compound; symmetry; functional; result
lutetium yttrium tantalum oxide (Lu7YTa8O32); C2; ML-hybrid DFT (HSE06); electronic contribution to the dielectric constant 4.13
C6H6N2O5; P-1; ML-hybrid DFT (HSE06); electronic contribution to the dielectric constant 2.82
CaFe3Ti4O12; Im-3; ML-PBEsol+U; electronic contribution to the dielectric constant 7.44
rubidium sodium silver bromide (RbNaAg2Br4); I222; ML-hybrid DFT (HSE06); electronic contribution to the dielectric constant 3.29
lithium cobalt iron oxide (Li2CoFeO4); R-3m; ML-HSE06, on the structure from r²SCAN+rVV10; electronic contribution to the relative permittivity at the HSE06 level 4.85
NaLiV2Mo2O12; P1; ML-DFT (r2SCAN); r2SCAN-calculated ε_inf 4.78
KTlH2Cl4; P31m; ML-hybrid DFT (HSE06); electronic contribution to the dielectric constant 2.79
Li6Sr3Nb2O11; Pmma; ML-hybrid DFT (HSE06); electronic contribution to the dielectric constant 3.43
Zn2H15C16N7; I-4m2; ML-DFT (r2SCAN); r2SCAN-calculated ε_inf 2.46
bismuth magnesium thulium oxide (BiMg2TmO6); R3; ML-hybrid DFT (HSE06); electronic contribution to the dielectric constant 3.94
cadmium aluminum arsenide (Cd3AlAs3); Pnma; ML-DFT (r2SCAN); electronic contribution to the dielectric constant 14.4
lithium lanthanum selenide (LiLaSe2); P2_1/c; ML-hybrid DFT (HSE06); electronic contribution to the dielectric constant 6.29
manganese iron selenide (MnFeSe2); P-4m2; ML-r²SCAN+U+rVV10 and HSE06; electronic contribution to the dielectric constant 6.59
CaSr2PdO5; Immm; ML-hybrid DFT (HSE06); electronic contribution to the dielectric constant 5.05
copper mercury oxide (Cu2Hg2O5); P-1; ML-DFT (r2SCAN); r2SCAN-calculated ε_inf 10.0
thallium beryllium oxide (Tl2BeO4); Fddd; ML-B3LYP; electronic contribution to the dielectric constant 5.27
zinc tin tungsten oxide (ZnSnWO6); I-42d; ML-DFT (r2SCAN); electronic contribution to the dielectric constant 4.84
RbSb2Te4; P-1; ML-DFT (r2SCAN); r2SCAN-calculated ε_inf 12.6
RbLi2TlRe4O16; I-4; ML-DFT (r2SCAN); electronic contribution to the dielectric constant 2.80
K2BaNa6Sr3O8; I4_1/amd; ML-DFT (r2SCAN); electronic contribution to the dielectric constant 3.18
Cs9RuAs8At6; P4; ML-DFT (r2SCAN); r2SCAN-calculated ε_inf 4.35
BaSiN2; Pnma; ML-DFT (r2SCAN); r2SCAN-calculated ε_inf 4.98
zinc rhodium telluride (ZnRh2Te4); Fd-3m; ML-r²SCAN and r²SCAN+rVV10; electronic contribution to the dielectric constant 17.8
TiGe2F8; C2/m; ML-hybrid DFT (HSE06); electronic contribution to the dielectric constant 2.74
YHS; Pca2_1; ML-DFT (r2SCAN); electronic contribution to the dielectric constant 6.98
TlLuS2; P63/mmc; ML-DFT (r2SCAN); electronic contribution to the dielectric constant 6.81
strontium lanthanum hydride (Sr3LaH9); Pm-3m; ML-hybrid DFT (HSE06); electronic contribution to the dielectric constant 4.46
aluminum vanadium oxide (Al4V2O9); P-3c1; ML-HSE06, on the structure from r²SCAN+U; electronic contribution to the dielectric constant 3.85
AgBP2S6; P2_12_12; ML-r²SCAN and r²SCAN+rVV10; electronic contribution to the dielectric constant 5.39
RbGaP4S8; P1; ML-r²SCAN and r²SCAN+rVV10; electronic contribution to the dielectric constant 4.99
Rb4OCl2; I4/mmm; ML-DFT (r2SCAN); r2SCAN-calculated ε_inf 2.51
CaBi2CeO6; R3; ML-hybrid DFT (HSE06); electronic contribution to the dielectric constant 4.92